Predictions of a model fitted to DFT for real and hypothetical materials (not first-principles results):

## orthorhombic CaScCu$_4$ (Imm2), (011)-oriented surface
ML-RPBE results
N$_2$ adsorption energy (RPBE): -0.71 eV

## RhAuBi4 (C2/m)
ML-r2SCAN+rVV10 results
ΔH$_f$: -0.07 eV/atom